{"formula": "Sn2Nb2O5", "sg": "P21/c", "xc": "ML-r2SCAN+rVV10", "predicted band-gap energy [eV]": 0.00}
{"formula": "Ni2O(OH)2", "sg": "R-3m", "xc": "ML-r2SCAN+U", "predicted band-gap energy [eV]": 3.40}
{"formula": "B3 BeTe(110)/hexagonal InGaO3(11-20) stack", "xc": "ML-r2SCAN+rVV10 with HSE06 band edges", "VBM of BeTe relative to InGaO3 [eV]": 3.10}
{"formula": "La3Ni8Zn", "sg": "R3m, no. 160", "xc": "ML-r²SCAN", "ΔEf [eV atom⁻¹]": -0.23}
{"formula": "Cs3TeO3F3", "sg": "R3, no. 146", "xc": "ML-HSE06", "predicted band-gap energy [eV]": 4.79}
{"formula": "olivine-type Ca2GeS4(0 1 0) surface", "case": "from the bulk band edges", "xc": "ML-r2SCAN+rVV10", "ionization potential (IP) [eV]": 5.92}
{"formula": "amorphous Li83Ni15Zr2 oxynitride with 23% N", "xc": "ML-r2SCAN with HSE06's shift", "remark": "a learned potential made the glass; this method failed a lab check", "predicted Tauc optical gap [eV]": 3.42}
{"formula": "TaSi3", "sg": "Pm-3m", "case": "(221) surface", "xc": "ML-GGA-PBEsol", "vacuum work function [eV]": 4.51}